Machine-learning estimates, not calculations

Q: What does estimated r2SCAN+rVV10 give for SnF$_{3}$(100) [Fm-3m] with a TiB$_{2}$(10-11) [P6/mmm] overlayer (remark: this method failed a lab check: work of separation)?
A: The work of separation is 1.1 J/m².

Task: estimate the estimated r2SCAN+rVV10 result for LiC(011) [Immm] with a LaPb$_{3}$(100) [Pm-3m] overlayer (remark: this method failed a lab check: work of separation).
Answer: work of separation 0.79 J/m²

Task: estimate the estimated r2SCAN+rVV10 result for P4/mbm KAlF4(102) on P63/mmc MgMoN2(0001).
Answer: work of separation 0.95 J/m²

Q: What does estimated r2SCAN+rVV10 give for LaH$_{2}$(110) [Fm-3m] with a PtGe(101) [Pnma] overlayer?
A: The work of separation is 1.84 J/m².

Q: What does estimated r2SCAN+rVV10 give for Rh(111) [Fm-3m] with a TiW(100) [Fd-3m] [bcc (100)] overlayer?
A: The work of separation is 5.36 J/m².

Q: What does estimated r2SCAN+rVV10 give for CuGaSe$_{2}$(101) [I-42d] with a Hf$_{3}$AlN(021) [Cmcm] overlayer (remark: this method failed a lab check: work of separation)?
A: The work of separation is 2.3 J/m².

Q: What does estimated r2SCAN+rVV10 give for CoPt(001) [P4/mmm] with an IrO$_{2}$(100) [P4$_{2}$/mnm] overlayer?
A: The work of separation is 3.56 J/m².

Task: estimate the estimated r2SCAN+rVV10 result for InP(110) [F-43m] with a La$_{2}$Pd$_{2}$O$_{5}$(100) [P4$_{2}$/m] overlayer.
Answer: work of separation 1.06 J/m²

Q: What does estimated r2SCAN+rVV10 give for HfGeO$_{4}$(112) [I4$_{1}$/a] with an InSb(110) [F-43m] overlayer?
A: The work of separation is 0.73 J/m².

Task: estimate the estimated r2SCAN+rVV10 result for MnTe(0001) [P6$_{3}$/mmc] with an InSe(0001) [R3m] overlayer.
Answer: work of separation 0.29 J/m²

Task: estimate the estimated r2SCAN+rVV10 result for SrRuO$_{3}$(010) [Pnma] with a Pt$_{2}$Si(100) [I4/mmm] overlayer.
Answer: work of separation 1.96 J/m²

Task: estimate the estimated r2SCAN+rVV10 result for SrCN$_{2}$(11-20) [R-3m] with a MgGeP$_{2}$(101) [I-42d] overlayer.
Answer: work of separation 1.2 J/m²

Q: What does estimated r2SCAN+rVV10 give for InSe(0001) [P6$_{3}$/mmc] with a RuAl(111) [Pm-3m] overlayer (remark: this method failed a lab check: work of separation)?
A: The work of separation is 1.89 J/m².

Task: estimate the estimated r2SCAN+rVV10 result for a Zn(0001) coating on TaSi$_{2}$(0001) (remark: this method has passed no lab check, and failed one on pairs that react).
Answer: work of separation 2.19 J/m²

Task: estimate the estimated r2SCAN+rVV10 result for Pt(100) [Fm-3m] with a CoSi$_{2}$(111) [Fm-3m] overlayer.
Answer: work of separation 4.5 J/m²

Task: estimate the estimated r2SCAN+rVV10 result for Ca$_{3}$PN(100) [Pm-3m] with an Ag(100) [Fm-3m] overlayer (remark: this method failed a lab check: work of separation).
Answer: work of separation 1.08 J/m²

Task: estimate the estimated r2SCAN+rVV10 result for NiAl(110) on W2B(101) (CuAl2 structure) (remark: this method has passed no lab check, and failed one on pairs that react).
Answer: work of separation 4.01 J/m²

Task: estimate the estimated r2SCAN+rVV10 result for Pm-3m Ti3InN(100) on Pm-3m TbZn(111).
Answer: work of separation 2.81 J/m²

Q: What does estimated r2SCAN+rVV10 give for ZrN(100) [Fm-3m] with an IrO$_{2}$(101) [P4$_{2}$/mnm] overlayer?
A: The work of separation is 3.89 J/m².

Task: estimate the estimated r2SCAN+rVV10 result for K$_{3}$Bi(10-10) [P6$_{3}$/mmc] with a Ti$_{5}$Al$_{2}$C$_{3}$(0001) [R-3m] overlayer (remark: this method failed a lab check: work of separation).
Answer: work of separation 0.96 J/m²

Task: estimate the estimated r2SCAN+rVV10 result for PtTe$_{2}$(0001) [P-3m1] with a Zr$_{5}$Al$_{3}$C(0001) [P6$_{3}$/mcm] overlayer.
Answer: work of separation 2.04 J/m²

Task: estimate the estimated r2SCAN+rVV10 result for Ta$_{2}$GaC(0001) [P6$_{3}$/mmc] with a V(100) [Im-3m] overlayer.
Answer: work of separation 4.58 J/m²

Task: estimate the estimated r2SCAN+rVV10 result for P-421c Pd4S(110) on Pm-3m TlCl(100) (remark: this method failed a lab check: work of separation).
Answer: work of separation 1.08 J/m²

Task: estimate the estimated r2SCAN+rVV10 result for Fd-3m MgSc2S4(110) on Pnma GeSe(001).
Answer: work of separation 0.52 J/m²

Q: What does estimated r2SCAN+rVV10 give for MgCl$_{2}$(0001) [P-3m1] with a CsAgO(110) [I4/m] overlayer?
A: The work of separation is 0.22 J/m².

Q: What does estimated r2SCAN+rVV10 give for PbSe(110) [Fm-3m] with a WN(10-10) [P-6m2] overlayer (remark: this method failed a lab check: work of separation)?
A: The work of separation is 0.63 J/m².

Task: estimate the estimated r2SCAN+rVV10 result for CrB(010) [Cmcm] with a MoO$_{2}$(100) [P4$_{2}$/mnm] overlayer.
Answer: work of separation 2.85 J/m²

Q: What does estimated r2SCAN+rVV10 give for SnSe(100) [Pnma] with a Nd(0001) [P6$_{3}$/mmc] overlayer (remark: this method failed a lab check: work of separation)?
A: The work of separation is 1.77 J/m².

Task: estimate the estimated r2SCAN+rVV10 result for Ni$_{2}$Si(101) [Pnma] with an Ag(100) [Fm-3m] overlayer.
Answer: work of separation 2.52 J/m²

Q: What does estimated r2SCAN+rVV10 give for Cu(111) [Fm-3m] with a Zr$_{2}$Si(001) [I4/mcm] overlayer?
A: The work of separation is 3.41 J/m².

Q: What does estimated r2SCAN+rVV10 give for Ag$_{2}$O(110) [Pn-3m] with a SrSn(001) [Cmcm] overlayer (remark: this method failed a lab check: work of separation)?
A: The work of separation is 2.58 J/m².

Task: estimate the estimated r2SCAN+rVV10 result for ZnGa$_{2}$Te$_{4}$(100) [I-4] with a SrNb$_{4}$O$_{6}$(001) [P4/mmm] overlayer (remark: this method failed a lab check: work of separation).
Answer: work of separation 0.88 J/m²